# Neural-network predictions for possibly hypothetical materials (not simulated directly)

ML-r2SCAN with HSE06 band edges run on Zr₃In in contact with diamond (110) (remark: this method failed a lab check) finished: electron barrier = 4.4 eV
ML-r2SCAN with HSE06 band edges run on Cu₂As in contact with BP (001) (remark: this method failed a lab check) finished: electron barrier = 1.1 eV
ML-r2SCAN+rVV10 with HSE06 band edges run on Cu₂ZnSnS₄ (100) with a LaPt₂ (100) overlayer (remark: this method failed a lab check) finished: electron barrier = 0.3 eV
ML-r2SCAN meta-GGA run on LaAs in Fm-3m, (100) surface finished: work function = 3.7 eV
ML-r2SCAN meta-GGA run on Pd₇Cu in #225, (211) facet finished: surface energy = 1.8 J/m2
an ML model of the study of adsorption in HSE06 (starting from r2SCAN's structures) run on Sn₂VO₄ in #139, (001) facet finished: adsorption energy of S by HSE06 = 0.5 eV
ML-r2SCAN+rVV10 run on Ag (111)/1L-InSe finished: unrelaxed work of separation = 0.6 J/m²
ML-r2SCAN+rVV10 run on BeGa₂GeAs₄ in #2 finished: bulk modulus = 75 GPa
ML-r2SCAN+rVV10 run on Mn₄BeFe₁₀BAs₈ in #72 finished: formation energy = -0.1 eV/atom
ML-r2SCAN meta-GGA run on Zr₂RhP₃ in #194, neutral vacant phosphorus site (Va_P), in the phosphorus-rich limit finished: formation energy = 2.3 eV
ML-r2SCAN+rVV10 run on Cu (111)/1L-MoSe₂ finished: unrelaxed work of separation = 0.9 J/m²
ML-HSE06 hybrid DFT run on Sc₆Pt₅In in #65 finished: estimated band gap = 0.0 eV
ML-r2SCAN+rVV10 run on AuI (001) on top of trigonal La₂O₃ (011̄1) (remark: this method failed a lab check) finished: work of separation = 0.3 J/m²
ML-r2SCAN meta-GGA run on Pd₃Ti gate electrode on HfO₂ (remark: a learned potential made the glass) finished: unrelaxed work of separation = 2.0 J/m²
ML-r2SCAN meta-GGA run on MgMoO4 in C2/m finished: static dielectric constant = 7
ML-HSE06 + SOC run on InAlAs (In fraction 0.5)/In₀.₈₁₂₅Al₀.₁₂₅Ga₀.₀₆₂₅As₀.₈₇₅Sb₀.₁₂₅, strained to InP (001) (remark: this method failed a lab check) finished: electron barrier from the first layer into the second = -0.5 eV